These calculated values have been blurred a little, so none is exact.

Within the approximate HSE06 hybrid DFT approximation, the (0/−) CTL below the CBM for the zirconium-silicon pair (Zr_Sc–Si_Sc) in cubic scandium(III) oxide takes the value about 0.10 eV.
Within approximate HSE06 hybrid DFT, the 3D migration barrier for Bᵢ diffusion in bixbyite yttrium(III) oxide (charge state +3) comes to 2.21 eV.
Based on approximate HSE06 hybrid DFT, the Eb for neutral pair from neutral constituents (positive means attraction) for Ti on Hf's site next to a vacancy of Hf in HfO2 (Pca21) (remark: the host may rearrange around Ti_Hf–v_Hf(0); Ti_Hf–v_Hf can rearrange into a lower defect; v_Hf(0) can rearrange into a lower defect; the host may rearrange around v_Hf(0); v_Hf can rearrange into a lower defect) is estimated at about 0.52 eV.
The entry for the Ge/Si(111) interface records the approximate r2SCAN meta-GGA conduction band offset ΔEc (positive if lower in Si) as about 0.4 eV.
